Estimates for ideal, clean interfaces

We ran surrogate r2SCAN+rVV10 on In(101) with a TiRe(100) overlayer and found that its work of separation is 3.43 J/m².

We ran surrogate r2SCAN+rVV10 on Ge₃N₄(10-10) with a MgAl₂O₄(110) overlayer and found that its work of separation is 2.23 J/m².

When Fm-3m Be2C(111) on I-42d ZnSiAs2(110) is calculated with surrogate r2SCAN+rVV10, the work of separation is 0.54 J/m².

When NdPt₂(110) with a NiSi₂(110) overlayer is calculated with surrogate r2SCAN+rVV10, the work of separation is 3.13 J/m².

When Ti₃InN(111) with a Ti₃AlC(100) overlayer is calculated with surrogate r2SCAN+rVV10, the work of separation is 3.55 J/m².

When LaScO₃(100) with an InGaAs₂(112) [zincblende (110)] overlayer is calculated with surrogate r2SCAN+rVV10, the work of separation is 1.32 J/m².

We ran surrogate r2SCAN+rVV10 on BaCeO₃(010) with a CdTe(100) overlayer and found that its work of separation is 0.85 J/m².

When PtCoO₂(01-12) with a NbAs₂(20-1) overlayer is calculated with surrogate r2SCAN+rVV10, the work of separation is 1.87 J/m².

When CsF(100) with an YF₃(010) overlayer is calculated with surrogate r2SCAN+rVV10, the work of separation is 0.25 J/m².

When Mo(110) on a W₅Si₃(101) (W5Si3 structure) substrate is calculated with surrogate r2SCAN+rVV10 (remark: this method has passed no lab check, and failed one on pairs that react), the work of separation is 4.78 J/m².

When Ba₂BiSbO₆(10-11) with an Y₄C₅(100) overlayer is calculated with surrogate r2SCAN+rVV10 (remark: this method failed a lab check: work of separation), the work of separation is 1.58 J/m².

We ran surrogate r2SCAN+rVV10 on CuInS₂(110) with a Bi₂S₃(100) overlayer and found that its work of separation is 0.44 J/m².

When Pm-3m SrHg(110) on F-43m CdTe(110) is calculated with surrogate r2SCAN+rVV10 (remark: this method failed a lab check: work of separation), the work of separation is 1.03 J/m².

When AgCuS(110) with a FePt(001) overlayer is calculated with surrogate r2SCAN+rVV10 (remark: this method failed a lab check: work of separation), the work of separation is 2.39 J/m².

We ran surrogate r2SCAN+rVV10 on Au(100) with a Hf(10-11) overlayer and found that its work of separation is 4.2 J/m².

We ran surrogate r2SCAN+rVV10 on LiCoO₂(10-14) with a SrHCl(001) overlayer and found that its work of separation is 0.36 J/m².

When Ce(001) on a Ti-terminated Ti₂SnC(0001) (211 MAX structure) substrate is calculated with surrogate r2SCAN+rVV10 (remark: this method has passed no lab check, and failed one on pairs that react), the work of separation is 2.84 J/m².

We ran surrogate r2SCAN+rVV10 on Ba₄Sb₂O(101) with a NbIr₃(111) overlayer (remark: this method failed a lab check: work of separation) and found that its work of separation is 1.74 J/m².

When RbLaS₂(10-14) with a TiSi(001) overlayer is calculated with surrogate r2SCAN+rVV10 (remark: this method failed a lab check: work of separation), the work of separation is 0.82 J/m².

When Sr(001) on Mo2N(101) (anti-anatase structure) is calculated with surrogate r2SCAN+rVV10 (remark: this method has passed no lab check, and failed one on pairs that react), the work of separation is 2.37 J/m².

When Ba₃GeO(010) with a Ru(10-11) overlayer is calculated with surrogate r2SCAN+rVV10 (remark: this method failed a lab check: work of separation), the work of separation is 1.36 J/m².

We ran surrogate r2SCAN+rVV10 on LiPd(10-10) with a NiSb(0001) overlayer and found that its work of separation is 2.99 J/m².

We ran surrogate r2SCAN+rVV10 on RbLuSe₂(11-20) with a Ca(110) overlayer (remark: this method failed a lab check: work of separation) and found that its work of separation is 0.73 J/m².

When AlGaAs₂(100) [zincblende (110)] with a Cu₃Ge(100) overlayer is calculated with surrogate r2SCAN+rVV10 (remark: this method failed a lab check: work of separation), the work of separation is 1.25 J/m².

We ran surrogate r2SCAN+rVV10 on NiB(010) with an Ir₃Ge₇(110) overlayer and found that its work of separation is 2.26 J/m².

When PdGa(111) with a V₃Sn(111) overlayer is calculated with surrogate r2SCAN+rVV10, the work of separation is 4.28 J/m².

When YPt₃(100) with an Ag(100) overlayer is calculated with surrogate r2SCAN+rVV10, the work of separation is 3.55 J/m².

We ran surrogate r2SCAN+rVV10 on R3m GeTe(11-20) on Pm-3m CsBr(110) and found that its work of separation is 0.3 J/m².

When Ca(001) on Ni2Si(100) (Co2Si structure) is calculated with surrogate r2SCAN+rVV10 (remark: this method has passed no lab check, and failed one on pairs that react), the work of separation is 2.48 J/m².

We ran surrogate r2SCAN+rVV10 on P21212 Pd7Se4(010) on Im-3m Mo(100) and found that its work of separation is 3.88 J/m².

When P-6m2 NbN(10-10) on P63/mmc MgMoN2(10-12) is calculated with surrogate r2SCAN+rVV10 (remark: this method failed a lab check: work of separation), the work of separation is 2 J/m².

We ran surrogate r2SCAN+rVV10 on Fd-3m MgAl2O4(100) on Pm-3m CsCl(100) and found that its work of separation is 1.16 J/m².